Estimates for ideal, clean interfaces

I4/mmm MoSi2(101) on Fm-3m PbS(111) by ML-r2SCAN+rVV10 (remark: this method failed a lab check: work of separation) => work of separation (WoS) 0.74 J/m^2
Ni$_{3}$Si(110)/Re(10$\bar{1}$1) stack by ML-r2SCAN+rVV10 => work of separation (WoS) 5.49 J/m^2
WN(10$\bar{1}$0)/Ti$_{3}$AlC(111) stack by ML-r2SCAN+rVV10 => work of separation (WoS) 4.11 J/m^2
YRh$_{2}$(110)/HfSe$_{3}$(001) stack by ML-r2SCAN+rVV10 (remark: this method failed a lab check: work of separation) => work of separation (WoS) 2.06 J/m^2
LuPd(110)/Nb$_{2}$O$_{5}$(111) stack by ML-r2SCAN+rVV10 (remark: this method failed a lab check: work of separation) => work of separation (WoS) 2.49 J/m^2
TiRu(110)/La$_{2}$Hf$_{2}$O$_{7}$(110) stack by ML-r2SCAN+rVV10 (remark: this method failed a lab check: work of separation) => work of separation (WoS) 1.4 J/m^2
P6/mmm NbB2(0001) on P21212 Pd7Se4(010) by ML-r2SCAN+rVV10 => work of separation (WoS) 4.07 J/m^2
Ta(110)/NiF$_{2}$(100) stack by ML-r2SCAN+rVV10 (remark: this method failed a lab check: work of separation) => work of separation (WoS) 1.25 J/m^2
MgBr$_{2}$(0001)/CaZnF$_{4}$(112) stack by ML-r2SCAN+rVV10 => work of separation (WoS) 0.25 J/m^2
ZrW$_{2}$(110)/LaTaO$_{4}$(100) stack by ML-r2SCAN+rVV10 (remark: this method failed a lab check: work of separation) => work of separation (WoS) 2.05 J/m^2
PtSn(10$\bar{1}$0)/CaMg$_{2}$N$_{2}$(10$\bar{1}$1) stack by ML-r2SCAN+rVV10 (remark: this method failed a lab check: work of separation) => work of separation (WoS) 1.46 J/m^2
Pt$_{3}$Si(11$\bar{1}$)/Tl$_{2}$O(0001) stack by ML-r2SCAN+rVV10 (remark: this method failed a lab check: work of separation) => work of separation (WoS) 1.21 J/m^2